# Neural-network predictions for known or invented materials

an ML model of a dielectric-dependent hybrid with spin–orbit coupling run on interface of Sr0.5Ca0.5SnO3 with BaSnO3, coherently strained to (001)-oriented PbZr0.75Sn0.25O3 (remark: this method failed a lab check) finished: conduction band offset E_c(second layer) − E_c(first layer) = -0.96 eV
ML-r2SCAN+rVV10 run on Ba2ZnSb2(110)/Al(100) stack, coincidence cell 4 (remark: this method failed a lab check) finished: work per unit area to separate the interface into two free surfaces = 0.78 J m-2